Machine-learning estimates, not calculations

4H-SiC, Al_Si-H_C complex | ML-predicted HSE06 (remark: shallow levels aren't counted) | ε(-1/-2) referenced to the valence band edge 1.97 eV
monoclinic ZrO2, interstitial Cl immediately neighbouring an interstitial F atom | ML-predicted HSE06 (remark: shallow levels aren't counted) | transition level above valence band (-1/-2) 3.75 eV
wurtzite ZnO, F_i defect as a nearest neighbour of the Na-on-Zn substitution | estimated HSE06 (remark: shallow levels aren't counted) | transition level above valence band (0/-1) 0.68 eV
alpha-Al2O3 (R-3c), one As atom in place of a host O atom next to Ga substituting for Al | ML-predicted HSE06 (remark: shallow levels aren't counted) | transition level above valence band (+3/+2) 1.59 eV
α-quartz SiO2, first-neighbour pair formed by one Li atom in place of a host Si atom and one F atom in place of a host O atom | estimated HSE06 (remark: shallow levels aren't counted) | transition level for 0/-1 relative to the VBM 2.52 eV
hexagonal GaN, single As atom replacing Ga next to substitutional Te on the N site | ML-estimated HSE06 (remark: shallow levels aren't counted) | ε(+3/+1) − E_V 1.68 eV
2H-WSe2, Mo substituting for W paired with Re replacing a W atom | ML-estimated HSE06 (remark: shallow levels aren't counted) | energy of the +1/0 transition above the valence band top 1.06 eV
HfZrO4 (Pc), K on the Zr sublattice in the first coordination shell of Mg on the Zr sublattice, an ordered alloy | estimated HSE06 (remark: shallow levels aren't counted) | ε(+1/0) referenced to the valence band edge 1 eV